Ga(010) on BaO-ended BaSnO3(001) (cubic perovskite structure) was studied in ML-r²SCAN+rVV10 (remark: this method failed a lab check), where its interfacial cleavage energy equals 0.82 J/m². W(110) on IrO2(101) (rutile structure) was studied in ML-r²SCAN+rVV10 (remark: this method failed a lab check), where its interfacial cleavage energy equals 4.66 J/m². the Ti2N(111) (anti-rutile type)/Sn(100) interface was studied in ML-r²SCAN+rVV10 (remark: this method failed a lab check), where its interfacial cleavage energy equals 1.90 J/m². Within ML-r²SCAN+rVV10, the WSi-ended W5Si3(110) (W5Si3 type)/Cu(001) interface (remark: this method failed a lab check) is found to have an interfacial cleavage energy of 3.89 J/m². Within ML-r²SCAN+rVV10, the TiAl-ended Ti3AlN(111) (antiperovskite type)/Sc(0001) interface (remark: this method failed a lab check) is found to have an interfacial cleavage energy of 3.50 J/m². Within ML-r²SCAN+rVV10, Bi(0001) on SrVO3(110) (cubic perovskite structure) (remark: this method failed a lab check) is found to have an interfacial cleavage energy of 0.39 J/m². Pt3Sn(111) on WO2(100) (tugarinovite structure) was studied in ML-r²SCAN+rVV10 (remark: this method failed a lab check), where its interfacial cleavage energy equals 1.73 J/m². Within ML-r²SCAN+rVV10, the Ta2C(01−11) (anti-CdI2 type)/Bi(0001) interface (remark: this method failed a lab check) is found to have an interfacial cleavage energy of 1.30 J/m². Within ML-r²SCAN+rVV10, the SrSnO3(001) (orthorhombic perovskite type)/Cu3Au(111) interface (remark: this method failed a lab check) is found to have an interfacial cleavage energy of 1.36 J/m². Within ML-r²SCAN+rVV10, the NbC(110) (rock salt type)/Zr(0001) interface (remark: this method failed a lab check) is found to have an interfacial cleavage energy of 5.09 J/m². Within ML-r²SCAN+rVV10, the Al-ended Ti2AlC(0001) (211 MAX type)/Ir(111) interface (remark: this method failed a lab check) is found to have an interfacial cleavage energy of 4.85 J/m². Within ML-r²SCAN+rVV10, Al3Sc(111) on Ti2N(110) (anti-rutile structure) (remark: this method failed a lab check) is found to have an interfacial cleavage energy of 2.78 J/m². Within ML-r²SCAN+rVV10, the NaTaO3(010) (orthorhombic perovskite type)/Cu(111) interface (remark: this method failed a lab check) is found to have an interfacial cleavage energy of 0.61 J/m². the NaCl(110) (rock salt type)/Pt(111) interface was studied in ML-r²SCAN+rVV10 (remark: this method failed a lab check), where its interfacial cleavage energy equals 0.64 J/m². the LiAlO2(100) (γ-LiAlO2 type)/Li(110) interface was studied in ML-r²SCAN+rVV10 (remark: this method failed a lab check), where its interfacial cleavage energy equals 0.53 J/m². Within ML-r²SCAN+rVV10, the LaPO4(010) (monazite type)/Al(111) interface (remark: this method failed a lab check) is found to have an interfacial cleavage energy of 0.50 J/m². Within ML-r²SCAN+rVV10, the Ga2O3(11−20) (corundum structure)/Re(0001) interface (remark: this method failed a lab check) is found to have an interfacial cleavage energy of 2.10 J/m². Within ML-r²SCAN+rVV10, the TiO2-ended SrTiO3(001) (cubic perovskite type)/Bi(0001) interface (remark: this method failed a lab check) is found to have an interfacial cleavage energy of 0.43 J/m². the LaGaO3(100) (orthorhombic perovskite type)/Pb(001) interface was studied in ML-r²SCAN+rVV10 (remark: this method failed a lab check), where its interfacial cleavage energy equals 0.52 J/m². Within ML-r²SCAN+rVV10, TiN(001) on NbB(111) (CrB structure) (remark: this method failed a lab check) is found to have an interfacial cleavage energy of 2.33 J/m². the Si-ended La2SiO5(010) (X1 oxyorthosilicate type)/Ag(001) interface was studied in ML-r²SCAN+rVV10 (remark: this method failed a lab check), where its interfacial cleavage energy equals 0.67 J/m². the Al2SiO5(101) (andalusite type)/Y(0001) interface was studied in ML-r²SCAN+rVV10 (remark: this method failed a lab check), where its interfacial cleavage energy equals 1.72 J/m². the PbO(001) (litharge type)/Au(111) interface was studied in ML-r²SCAN+rVV10 (remark: this method failed a lab check), where its interfacial cleavage energy equals 0.68 J/m². Within ML-r²SCAN+rVV10, the ZrSiO4(100) (zircon type)/Li(110) interface (remark: this method failed a lab check) is found to have an interfacial cleavage energy of 1.13 J/m².